All results below come from a machine-learned surrogate that estimates what the named method would give; none is a calculation or measurement. Some random noise has been added.

ML-estimated HSE06 predicts the pairing energy (isolated neutral defects minus neutral pair, positive if bound) for a single Na interstitial and an empty Si lattice site in adjacent positions in the α-quartz SiO2 lattice to be 5.7 eV.
The ML-estimated HSE06 prediction for the pair binding energy (neutral charge states, negative if unbound) of the Hf-on-Te substitution paired with a single Te vacancy at nearest-neighbour distance in monolayer MoTe2 is about 0.42 eV.
Q: What is the ML-estimated HSE06 complex binding energy (sum of the two neutral formation energies minus that of the neutral pair) for Ca substituting for Be adjacent to S substituting for O in BeO (P63mc)? A: -0.39 eV.
Next is zinc-blende CdTe with Ti occupying one Cd site sitting right next to the Li interstitial, where ML-estimated HSE06 puts the defect binding energy (pair and separate parts all uncharged, positive means bound) at 0.8 eV.
Question: For rock-salt MgO with an extra Pt atom between lattice sites sitting right next to substitutional vanadium on the Mg site (remark: all defects neutral), what is the binding energy in ML-estimated HSE06? Answer: 1.61 eV.
For a single Se atom replacing S as a nearest neighbour of Sb at a site normally held by S in monolayer MoS2, we find the ML-estimated HSE06 neutral complex binding energy to be about 0.50 eV.
For a defect pair in C with an interstitial F atom next to the Co-on-C substitution, ML-estimated HSE06 gives the pair binding energy (energy of the isolated neutral defects minus that of the neutral pair) as 2.6 eV.
Modelling a pair of adjacent defects in monolayer WS2 comprising an added Al atom on top of the layer and an extra Zr atom on the monolayer with ML-estimated HSE06, one finds that the pair binding energy (energy of the isolated neutral defects minus that of the neutral pair) is about 3.08 eV.
For a system consisting of As on the P sublattice and the F-on-P substitution in adjacent positions in the zinc-blende InP lattice (remark: all defects neutral), the ML-estimated HSE06 defect-defect binding energy is 0.4 eV.
Next is the Cu_Al substitutional defect and a single Na interstitial on neighbouring sites in rhombohedral LaAlO3, where ML-estimated HSE06 puts the defect binding energy (pair and separate parts all uncharged, positive means bound) at 4.1 eV.
Evaluating the neutral binding energy (referenced to the two isolated neutral defects, positive if pairing is favoured) for a defect pair in polar orthorhombic HfO2 with interstitial Zr next to the Te_O substitutional defect with ML-estimated HSE06 gives 0.45 eV.
In this work, the neutral binding energy (referenced to the two isolated neutral defects, positive if pairing is favoured) for a complex of Cl at a site normally held by O and one Mn atom in place of a host La atom at nearest-neighbour separation in hexagonal La2O3 at the ML-estimated HSE06 level is 0.9 eV.
With exchange and correlation described by ML-estimated HSE06, the neutral binding energy (referenced to the two isolated neutral defects, positive if pairing is favoured) for the F-on-O substitution adjacent to Cr occupying one Sn site in SnO2 (P42/mnm) is 2.4 eV.
In the ML-estimated HSE06 description of one Mo atom in an interstitial position immediately neighbouring substitutional Na on the Zn site in zinc-blende ZnSe, the defect binding energy (pair and separate parts all uncharged, positive means bound) is about 2.8 eV.
What does ML-estimated HSE06 give for the association energy (energy released on pairing, with all species neutral) of a defect pair in In0.5Ga0.5As, with In and Ga in alternate (001) planes (the real alloy is mostly random) with Mn at an interstitial site next to the Ge_In substitutional defect? about -0.2 eV.
The ML-estimated HSE06 neutral-state binding energy for an empty In lattice site next to Ca on the In sublattice in bixbyite In2O3 is -0.3 eV.
The ML-estimated HSE06 binding energy (separated minus paired, all defects neutral) for the Si-on-S substitution and As on the S sublattice in adjacent positions in the monolayer WS2 lattice is 1.11 eV.
